ML estimates for possibly hypothetical materials (not simulated directly)

When the RuAl (110)/K-terminated KMgF3 (001) interface is calculated with ML-r2SCAN+rVV10 (remark: this method failed a lab check), the work of interfacial separation per unit area is 0.31 J/m2.
We ran ML-r2SCAN+rVV10 on the K (110)/HfSi2 (101) interface (remark: this method failed a lab check) and found that its work of interfacial separation per unit area is 1.06 J/m2.
We ran ML-r2SCAN+rVV10 on the Os (0001)/MoSi2 (001) interface (remark: this method failed a lab check) and found that its work of interfacial separation per unit area is 4.83 J/m2.
We ran ML-r2SCAN+rVV10 on the Cr (110)/OsO2 (110) interface (remark: this method failed a lab check) and found that its work of interfacial separation per unit area is 3.90 J/m2.